Surrogate-model predictions

[ML-estimated HSE06] orthorhombic Si2N2O, As_O-Re_Si pair: fixed-charge binding energy (q = 0) = 2.14 eV
[estimated HSE06] β-Ga2O3, Ga_i-Na_i complex: binding energy of the pair in charge state 0 = -0.08 eV